{"formula": "ZnP2 (zinc diphosphide)", "sg": "P21/c", "xc": "ML-r²SCAN", "vibrational free energy F_vib at T = 200 K [meV per atom]": 34.1}
{"formula": "Y2Pt", "sg": "Fm-3m", "xc": "ML-r²SCAN", "C44 [GPa]": 17.5}
{"formula": "YKRb2F6", "sg": "R-3m", "xc": "ML-r²SCAN", "ab-plane hole mass [mₑ]": 12.2}
{"formula": "In2GaCsAs2Te2", "sg": "P42/mmc", "xc": "ML-HSE06+D3", "density ρ [g/cm^3]": 5.74}
{"formula": "La4Ge3Au", "sg": "Pmm2", "xc": "ML-r²SCAN", "lowest free-carrier plasma energy [eV]": 1.28}
{"formula": "Ba2Ge", "sg": "Pnma", "case": "interstitial Ge, in the growth that favours it most", "xc": "ML-r2SCAN with HSE06 band edges", "remark": "further charges may be stable", "E_form at the VBM (q = +1) [eV]": 1.32}
{"formula": "Zr2N", "sg": "P42/mnm", "xc": "ML-r²SCAN", "largest phonon frequency in the Brillouin zone [cm-1]": 549}
{"formula": "NpSi2 (neptunium disilicide)", "sg": "Fd-3m", "xc": "ML-r²SCAN", "wavelength of the dip in R(λ) [nm]": 443}
{"formula": "AgRuBaP", "sg": "P4/nmm", "xc": "ML-r²SCAN", "lowest plasmon energy [eV]": 10.8}
{"formula": "SrCa2LaSe4", "sg": "P2/m", "xc": "ML-r2SCAN+rVV10", "C33 [GPa]": 91}
{"formula": "PtIr5La8", "sg": "C2/m", "xc": "ML-r²SCAN", "saturation magnetization [T]": 0.025}
{"formula": "PdMn3Si3", "sg": "C2/m", "xc": "ML-r²SCAN", "reflectivity at 650 nm [%]": 51.7}